Machine-learning estimates for materials that may not exist (not calculations)

When CdOSe (C2, #5) is calculated with ML-r²SCAN+rVV10, the longitudinal sound velocity v_L is 3.11 km/s.
We ran ML-r²SCAN on Ni2S4Zn (C2/m, #12) and found that its relative change in magnetic moment per unit volumetric strain, (dM/M)/(dV/V) is 2.17.
We ran ML-r²SCAN+rVV10 on LaTe8Yb6 (I-43m, #217) and found that its Im ε_inter at ħω = 2 eV is 1.92.
When Al3Hf3Ir2Pt (P-62m, #189) is calculated with ML-r²SCAN, the Im ε_inter at ħω = 1 eV is 21.4.
When Pr2Ti2O7 (P-3m1) is calculated with ML-HSE, the mean atomic volume is 12.2 Å^3/atom.
We ran ML-r²SCAN on Cu4MgO3 (P-4m2, #115) and found that its Poisson coefficient is 0.423.
We ran ML-r²SCAN on Co7Mn2 (Cmmm, #65) and found that its Im ε_inter at ħω = 2 eV is 19.3.
We ran ML-r²SCAN on CuSbZr2 (Amm2, #38) and found that its Im ε_inter at ħω = 1.25 eV is 17.7.
We ran ML-r²SCAN on TcUAl (P63/mmc) and found that its magnetic moment per atom is 0.059 μB per atom.
We ran ML-HSE on Ba16Pu2Zn7Ni7O42 (Cc) and found that its predicted min. direct gap (incl. SOC) is 2.13 eV.
We ran ML-r²SCAN+rVV10 on AsBe4S9SeY3 (Cc, #9) and found that its electron effective mass along c is 1.16 m_e.
When ZnGa3Pd3Au (P-42m) is calculated with ML-r²SCAN, the reflectance at a wavelength of 450 nm is 56.0 %.
When Sc3MgPtB3Ge (P-6) is calculated with ML-r²SCAN, the average speed of sound is 4.36 km/s.
When FeGaO17OsV6 (P-31c, #163) is calculated with ML-r²SCAN+U, the 12 component of the elastic stiffness tensor in Voigt notation is 155 GPa.
When Lu8PtSc4 (P-62m, #189) is calculated with ML-r²SCAN, the Im ε_inter at ħω = 2 eV is 18.2.
We ran ML-r²SCAN on ordered Hf1.5Ti1.5AlOs4 (Immm, #71) and found that its Im ε_inter at ħω = 0.5 eV is 17.7.
We ran ML-r²SCAN+rVV10 with HSE06 band edges on P-3m1 Ta2C(0001) on R3c ZnSnO3(11-20) (remark: this method failed a lab check) and found that its E_F − E_v at the interface is 3.41 eV.
When Al4Ru (I4/m, #87) is calculated with ML-r²SCAN, the cohesive energy is 4.45 eV per atom.
When the (100) surface of Ba2CuInO3S (P4/nmm) (from the bulk band edges) is calculated with ML-HSE, the electron affinity χ is 1.55 eV.
We ran ML-r²SCAN on Ag12AlLa6Mn (Immm, #71) and found that its reflectance at a wavelength of 450 nm is 52.0 %.
We ran ML-r²SCAN on La2O4Ti9 (P-3c1, #165) and found that its mean atomic volume is 15.2 Å^3/atom.
When Cs2GdH6Na (Fm-3m, #225) is calculated with ML-r²SCAN, the maximum local moment m_max is 6.9 μB.
We ran ML-r²SCAN on OsSe2 (Pnnm, #58) and found that its band gap pressure coefficient is 4 meV/GPa.
When BaCFO3Rb (P-62m, #189) is calculated with ML-HSE, the below-gap reflectance is 0.0451.